Properties predicted by machine learning for materials that may not exist (not simulated directly):

Calculations on a-As38Ga16S5Se41 with ML-r2SCAN+D3 (remark: a learned potential made the glass) yield a predicted Eg excluding tail states of 1.6 eV. With ML-HSE06, we obtain for the (11-20) BaZnTeSe surface [R3m, #160] (from the bulk band edges) an IP of 4.5 eV.